Surrogate-model predictions

Calculations on Ti on Hf's site next to interstitial Cu in monoclinic HfO2 with surrogate HSE06 (remark: shallow levels aren't counted) yield a location of ε(+1/0) above the valence band edge of 3.34 eV.

With ML-predicted HSE06, we obtain for the 1NN complex of a single C atom replacing Al with Se at a site normally held by O in sapphire (Al2O3) (remark: shallow levels aren't counted) a position of the +1/0 level above the VBM of 4.77 eV.

With ML-predicted HSE06, we obtain for a K_i interstitial beside In in place of one Zr atom in monoclinic ZrO2 in P21/c (remark: shallow levels aren't counted) a 0/-2 ionization level above the VBM of 5.16 eV.

With estimated HSE06, we obtain for a nearest-neighbor pair of sodium replacing a gallium atom and calcium on the gallium site in wurtzite GaN (remark: shallow levels aren't counted) a thermodynamic charge transition level (+1/0) from the valence band of 0.2 eV.